# Predictions of a model fitted to DFT for materials that may not exist

Calculations on the Vac_Zn defect in sodium zinc hafnium fluoride (NaZnHf2F11) (C2/m) with ML-DFT-HSE06 (remark: further charges may be stable) yield a (0/+) donor level above the valence band of 0.98 eV.
Calculations on the (K_Al + Al_K) defect complex in KAl3CdB4P8 (P2/m) (charge: 0) with ML-r²SCAN+rVV10 yield a defect formation energy E_form of a closely spaced antisite pair of 3.55 eV.